* CoCrV$_{6}$ (Fm-3m, No. 225): ML-r2SCAN incompressibility 180 GPa
* Ru(Cr) alloy at 600 K: ML-r2SCAN Gibbs free energy of grain boundary segregation -0.18 eV
* AlAs(110)/AlInAs$_{2}$(100) [zincblende (110)]: ML-r2SCAN+rVV10 with HSE06 band edges valence band offset of AlAs with respect to AlInAs$_{2}$ -0.47 eV
* non-crystalline Si$_{0.54}$Na$_{0.4}$Ti$_{0.06}$O$_{1.4}$: ML-r2SCAN (remark: a learned potential made the glass) ε(0) 6.12
* LiLuS$_{3}$Sr (C2/m, No. 12): ML-HSE06 predicted E$_{gap}$ 2.64 eV
* ordered Y$_{4}$InTe$_{1.5}$Se$_{3.5}$ (P-3m1, No. 164), (0001) surface: ML-r2SCAN+rVV10 work function 4.29 eV
* Al$_{5}$Ni$_{4}$ (I4/mmm, No. 139), (112) surface: ML-r2SCAN work function 4.47 eV
* AgAlO$_{8}$Se$_{2}$ (R-3, No. 148), (0001) surface: ML-r2SCAN+rVV10 ionization potential (IP) 7.02 eV
* In$_{0.1875}$Al$_{0.625}$Ga$_{0.1875}$As/Al$_{0.3125}$Ga$_{0.6875}$As$_{0.0625}$Sb$_{0.9375}$ heterostructure on GaAs(001): ML-HSE06 + SOC (remark: this method failed a lab check) conduction band offset of Al$_{0.3125}$Ga$_{0.6875}$As$_{0.0625}$Sb$_{0.9375}$ with respect to In$_{0.1875}$Al$_{0.625}$Ga$_{0.1875}$As -0.11 eV
* AuGeLaPt$_{3}$Ta (C2/m, No. 12), neutral Au-site vacancy (V$_{Au}$), Au-rich: ML-r2SCAN ΔE$_{f}$ 1.12 eV
* Mn (P4$_{1}$32, No. 213), dilute solid solution of lanthanum: ML-r2SCAN enthalpy of dissolution of the solute from its elemental form 1.91 eV
* Ni(111)/LaGaO$_{3}$(120) (orthorhombic perovskite type) interface: ML-r2SCAN+rVV10 with HSE06 band edges φ$_{Bn}$ 2.49 eV
* Ba2NiWO6 (I4/m), (100) surface: ML-r2SCAN E$_{ad}$ of H using r²SCAN -0.14 eV
* Ru(0001) on Si-ended W5Si3(110) (W5Si3 structure): ML-r2SCAN+rVV10 (remark: this method failed a lab check) ideal work of separation (W$_{sep}$) 4.42 J m-2
* amorphous Si77B18Ge5 oxide: ML-r2SCAN with HSE06's shift (remark: a learned potential made the glass; this method failed a lab check) predicted Tauc gap 7.10 eV
* InNb$_{6}$Ta (Pm-3, No. 200), (321) surface: ML-r2SCAN surface energy σ 2.43 J m-2